Surrogate-model predictions

- indium gallium zinc oxide InGaZnO4 [P2/m], vanadium at an interstitial site paired with the gallium vacancy, an ordered alloy: ML-DFT-HSE06 (remark: shallow levels aren't counted) charge-state transition level (+/0) referenced to the VBM 1.54 eV
- zinc-blende GaAs [F-43m], gallium vacancy paired with lutetium substituting for gallium (V_Ga–Lu_Ga): ML-estimated DFT-HSE06 (remark: shallow levels aren't counted) charge-state transition level (-/2-) referenced to the VBM 0.53 eV
- anatase TiO2 [I41/amd], Ca on Ti's site next to Hf on Ti's site: estimated DFT-HSE06 (remark: shallow levels aren't counted) charge-state transition level (0/2-) referenced to the VBM 1.24 eV
- 4H-SiC, cobalt substituting for silicon paired with aluminum substituting for silicon (Co_Si–Al_Si): ML-DFT-HSE06 (remark: shallow levels aren't counted) charge-state transition level (0/-) referenced to the VBM 1.08 eV
- diamond-cubic Ge [Fd-3m], oxygen at an interstitial site paired with nitrogen at an interstitial site (O_i–N_i): ML-DFT-HSE06 (remark: shallow levels aren't counted) charge-state transition level (+/0) referenced to the VBM 0.61 eV
- B1 MgO, sulfur substituting for oxygen paired with bromine substituting for oxygen (S_O–Br_O): ML-DFT-HSE06 (remark: shallow levels aren't counted) charge-state transition level (2+/+) referenced to the VBM 0.53 eV
- CaF2 [Fm-3m], Hf on Ca's site next to interstitial K: ML-estimated DFT-HSE06 (remark: shallow levels aren't counted) charge-state transition level (+/0) referenced to the VBM 8.5 eV
- alpha-quartz SiO2 [P3221], Ga on O's site next to P on Si's site: surrogate DFT-HSE06 (remark: shallow levels aren't counted) charge-state transition level (3+/2+) referenced to the VBM 1.1 eV
- C [Fd-3m], Be on C's site next to interstitial Be: estimated DFT-HSE06 (remark: shallow levels aren't counted) charge-state transition level (+/0) referenced to the VBM 0.62 eV
- baddeleyite-type HfO2, scandium substituting for hafnium paired with nitrogen substituting for oxygen (Sc_Hf–N_O): ML-estimated DFT-HSE06 (remark: shallow levels aren't counted) charge-state transition level (3+/2+) referenced to the VBM 1.5 eV
- wurtzite GaN, copper substituting for gallium paired with arsenic substituting for nitrogen (Cu_Ga–As_N): ML-estimated DFT-HSE06 (remark: shallow levels aren't counted) charge-state transition level (2+/+) referenced to the VBM 0.23 eV
- beta-Ga2O3, yttrium substituting for gallium paired with nitrogen substituting for oxygen (Y_Ga–N_O): surrogate DFT-HSE06 (remark: shallow levels aren't counted) charge-state transition level (2+/+) referenced to the VBM 1.1 eV
- monoclinic ZrO2 [P21/c], La on Zr's site next to interstitial Na: ML-estimated DFT-HSE06 (remark: shallow levels aren't counted) charge-state transition level (+/0) referenced to the VBM 0.6 eV
- theta-Al2O3 [C2/m], silicon substituting for aluminum paired with lanthanum substituting for aluminum (Si_Al–La_Al): ML-estimated DFT-HSE06 (remark: shallow levels aren't counted) charge-state transition level (2+/+) referenced to the VBM 0.2 eV
- HfSiO4 [I41/amd], Mg on Si's site next to P on Si's site: ML-estimated DFT-HSE06 (remark: shallow levels aren't counted) charge-state transition level (+/0) referenced to the VBM 1.23 eV
- zinc-blende SiGe [F-43m], platinum substituting for germanium paired with boron substituting for silicon (Pt_Ge–B_Si), an ordered alloy: surrogate DFT-HSE06 (remark: shallow levels aren't counted) charge-state transition level (0/-) referenced to the VBM 0.43 eV
- rhombohedral LaAlO3 [R-3c], scandium substituting for aluminum paired with manganese substituting for aluminum (Sc_Al–Mn_Al): ML-DFT-HSE06 (remark: shallow levels aren't counted) charge-state transition level (3+/2+) referenced to the VBM 0.15 eV
- diamond cubic Si, nickel at an interstitial site paired with a substitutional palladium atom (Ni_i–Pd_Si): estimated DFT-HSE06 (remark: shallow levels aren't counted) charge-state transition level (0/-) referenced to the VBM 0.83 eV
- cubic BAs, tantalum substituting for boron paired with chlorine substituting for arsenic (Ta_B–Cl_As): ML-DFT-HSE06 (remark: shallow levels aren't counted) charge-state transition level (2+/+) referenced to the VBM 0.76 eV
- rutile SnO2, lithium at an interstitial site paired with fluorine at an interstitial site (Li_i–F_i): ML-estimated DFT-HSE06 (remark: shallow levels aren't counted) charge-state transition level (+/0) referenced to the VBM 0.54 eV
- hexagonal La2O3, nickel at an interstitial site paired with sulfur substituting for oxygen (Ni_i–S_O): ML-DFT-HSE06 (remark: shallow levels aren't counted) charge-state transition level (6+/4+) referenced to the VBM 1.09 eV
- wurtzite ZnO, selenium substituting for oxygen paired with an oxygen-on-zinc antisite defect (Se_O–O_Zn): ML-predicted DFT-HSE06 (remark: shallow levels aren't counted) charge-state transition level (0/-) referenced to the VBM 2.19 eV
- cubic Sc2O3, manganese at an interstitial site paired with carbon substituting for oxygen (Mn_i–C_O): ML-estimated DFT-HSE06 (remark: shallow levels aren't counted) charge-state transition level (5+/3+) referenced to the VBM 2.14 eV
- Si2N2O [Cmc21], N on O's site next to a vacancy of Si: ML-predicted DFT-HSE06 (remark: shallow levels aren't counted) charge-state transition level (0/-) referenced to the VBM 2.55 eV